These calculated values have been blurred a little, so none is exact.

What does approximate r2SCAN+rVV10 with HSE06 band edges give for the electron barrier of Pt(111) on AlN(10−10) (wurtzite structure)? about 4.11 eV.
The approximate r2SCAN with HSE06 band edges number for the electron barrier of LaSi2 on In2AsP(110) (remark: this method failed a lab check: a barrier's change between two contacts on one III–V crystal; this method failed a lab check: a barrier's change between two nitrides or other such compounds on Si or Ge) is about -0.07 eV.
Applied to monolayer PdSe2 on Al(100) (remark: the sheet didn't stay whole; this method failed a lab check: a barrier's change between two contacts, against spectra), approximate r2SCAN+rVV10 with HSE06 band edges gives the electron barrier as about 1.59 eV.
For the electron barrier of TiO(20-1)/CaB2O4(101) (remark: this method failed a lab check: a barrier's change between two metals on one substrate), approximate r2SCAN+rVV10 with HSE06 band edges yields about 1.5 eV.
Property: electron barrier; system: WGe2 on AlAs(001) (remark: this method failed a lab check: a barrier's change between two contacts on one III–V crystal; this method failed a lab check: a barrier's change between two nitrides or other such compounds on Si or Ge); approximate r2SCAN with HSE06 band edges value: about 1.07 eV.
What does approximate r2SCAN with HSE06 band edges give for the electron barrier of HfSi2 on c-BN(110) (remark: this method failed its lab check)? about 2.94 eV.
For the electron barrier of Pd3B on InGaAs2(110) (remark: this method failed its lab check), approximate r2SCAN with HSE06 band edges yields about 0.31 eV.
The electron barrier that approximate r2SCAN+rVV10 with HSE06 band edges assigns to Rh(110)/CdZnTe2(100) [zincblende (110)] (remark: this method failed a lab check: a barrier's change between two metals on one substrate) is 1.10 eV.
The electron barrier obtained with approximate r2SCAN with HSE06 band edges for CoSi on Si(100), with Se segregation (remark: this method failed its lab check) is about 0.32 eV.
Our approximate r2SCAN with HSE06 band edges estimate of the electron barrier for Y3Au2 on ZnTe(001) (remark: this method failed its lab check) is 1.70 eV.
With exchange and correlation described by approximate r2SCAN+rVV10 with HSE06 band edges, the electron barrier for Ni3Sn4(001)/ZrS3(001) (remark: this method failed a lab check: a barrier's change between two metals on one substrate) is about 0.29 eV.
Question: For I4/mmm Pt2Si(101) on Ia-3 Gd2O3(110) (remark: this method failed a lab check: a barrier's change between two metals on one substrate; 4f levels left out), what is the electron barrier in approximate r2SCAN+rVV10 with HSE06 band edges? Answer: about 2.8 eV.
The short answer is that the approximate r2SCAN+rVV10 with HSE06 band edges electron barrier for Cr(110) on TiO2(100) (rutile type) is 0.14 eV.
What does approximate r2SCAN+rVV10 with HSE06 band edges give for the electron barrier of Au(001) on Si3N4(0001) (β-silicon nitride type)? 3.8 eV.
Checked the approximate r2SCAN with HSE06 band edges electron barrier for ZrNi2Si2 on 3C-SiC(100) (remark: this method failed its lab check) and got 0.73 eV.
